ML-DFT (r2SCAN) gives BiAuKBr (P-3m1, No. 164) a formation energy per atom of -0.79 eV per atom.